Output of a DFT surrogate for known or invented materials (not first-principles results).

Bi(0001) on a CaWO4(001) substrate was studied in ML-r²SCAN+rVV10 (remark: this method failed a lab check), where its work of separation equals 0.27 J/m².
Within ML-HSE06, amorphous Sb15As22S63 (remark: a learned potential made the glass) is found to have a predicted gap without tail states of 2.44 eV.
Within ML-r²SCAN+U+rVV10, K2VIBr5 (Imm2, orthorhombic) is found to have a hole mass of 1.34 m_e.
1L HfSe2 supported on Pt(100) was studied in ML-r²SCAN+rVV10, where its unrelaxed work of separation equals 1.46 J/m².